Note: every value here is a machine-learned estimate of the named method's result; none was calculated or measured. Some random noise has been added.

Checked the ML-estimated r2SCAN solute segregation energy (energy with the dopant at its preferred interface site less that with it in the semiconductor) for a single N interstitial at an interface site in the Ir/Si (111) stack (remark: an idealized interface) and got -1.3 eV.
Method: ML-estimated r2SCAN; property: segregation energy (minimum dopant energy over interface sites minus its energy within the semiconductor); structure: the Cu/Si (111) interface with Sb at a site normally held by Si (remark: an idealized interface); value: about -0.6 eV.
In the case of Sn on the Ge sublattice at the interface that Ge (110) forms with Mo (remark: an idealized interface), the minimum segregation energy (interface minus semiconductor interior, at the most favourable site) from ML-estimated r2SCAN is -0.58 eV.
In the case of one Zn atom in an interstitial position at the interface of a-Al0.6Ti0.4O1.7 on Si (001) (remark: an idealized interface; a learned potential made the glass), the segregation energy (dopant energy at the best interface site minus that inside the semiconductor) from ML-estimated r2SCAN is -1.1 eV.
With the ML-estimated r2SCAN functional, the interfacial segregation energy (energy at the preferred interface site, taking the semiconductor interior as zero) for the Ti_i defect at the interface of SiGe (110) with an overlayer of NbGe2 (remark: an idealized interface) works out to about -2.3 eV.
The predicted interfacial dopant segregation energy for the Ti_i defect sitting between the Zr2Si film and the Ge (111) surface (remark: an idealized interface), using ML-estimated r2SCAN, is -2.9 eV.
The entry for Ba on Si (001) with Se at a site normally held by Si at the interface (remark: an idealized interface) records the ML-estimated r2SCAN segregation energy per atom (most stable interface position minus a position inside the semiconductor) as -2.4 eV.
The ML-estimated r2SCAN data give the bulk-to-interface segregation energy for an interstitial Co atom at the CaGe/Ge (001) interface (remark: an idealized interface) as -0.86 eV.
Applied to a single Nb interstitial at the plane of contact between alpha-FeSi2 and Si (001) (remark: an idealized interface), ML-estimated r2SCAN gives the interfacial segregation energy as -1.5 eV.
With ML-estimated r2SCAN, the minimum segregation energy (interface minus semiconductor interior, at the most favourable site) for In on the Si sublattice at the interface of Si (110) with an overlayer of IrSi (remark: an idealized interface) is -2.1 eV.
At the ML-estimated r2SCAN level, the segregation energy (best interface site versus semiconductor bulk, negative values favour pile-up) for N at an interstitial site located at the Ge (110)/AuGa boundary (remark: an idealized interface) is about -2.8 eV.
